Estimates for ideal, clean interfaces

tetragonal ZrSiS(001) on a cubic YAg(100) substrate | surrogate r²SCAN+rVV10 | interfacial work of separation 2.53 J m-2
hexagonal Ru(0001) on a hexagonal Ti2AlC(0001) substrate | surrogate r²SCAN+rVV10 | interfacial work of separation 5.58 J m-2
tetragonal V3S(110) on a cubic K(110) substrate | surrogate r²SCAN+rVV10 | interfacial work of separation 0.79 J m-2
monoclinic NbSb2(20-1) on a cubic TmTl(110) substrate | surrogate r²SCAN+rVV10 | interfacial work of separation 1.81 J m-2